Learned estimates of DFT results

Calculations on ordered YGa0.5In0.5 [P21/m, no. 11] with ML-r²SCAN yield a width of the hyperbolic region of 0.000 eV.
Calculations on La2Ba2Sn3 [C2/m, no. 12] with ML-r²SCAN yield a width of the hyperbolic region of 0.000 eV.
Calculations on Hf3TiAl2As2 [P3m1, no. 156] with ML-r²SCAN yield a width of the hyperbolic region of 0.000 eV.
With ML-r²SCAN, we obtain for Sr2FeAl6 [C2/m] a width of the hyperbolic region of 0.000 eV.
With ML-r²SCAN, we obtain for Y3Pd7P4 [C2/m, no. 12] a width of the hyperbolic region of 0.000 eV.
With ML-r²SCAN, we obtain for Gd2Mn3Cu9P7 [P-6, no. 174] a width of the hyperbolic region of 0.000 eV.
With ML-r²SCAN, we obtain for In5Ge2Bi [Pbam, no. 55] a width of the hyperbolic region of 0.000 eV.
With ML-r²SCAN, we obtain for Zr3InC2 MAX phase a width of the hyperbolic region of 0.000 eV.
Calculations on HfLaNi [I4mm, no. 107] with ML-r²SCAN yield a width of the hyperbolic region of 0.000 eV.
Calculations on Zr5Bi3N [P63/mcm, no. 193] with ML-r²SCAN yield a width of the hyperbolic region of 0.000 eV.
Calculations on HfCa3Pt4 [Pmma, no. 51] with ML-r²SCAN yield a width of the hyperbolic region of 0.000 eV.
With ML-r²SCAN, we obtain for Sc5PtIn4 [P4/mmm, no. 123] a width of the hyperbolic region of 0.000 eV.
Calculations on Y2AgAu3Zn4 [P-4m2, no. 115] with ML-r²SCAN yield a width of the hyperbolic region of 0.000 eV.
Calculations on NbPd9Sn2 [P4/mmm, no. 123] with ML-r²SCAN yield a width of the hyperbolic region of 0.000 eV.
Calculations on YAuIrGa2 [I4/m, no. 87] with ML-r²SCAN yield a width of the hyperbolic region of 0.000 eV.
With ML-r²SCAN, we obtain for RbCu4Te3 [P4/mmm] a width of the hyperbolic region of 0.063 eV.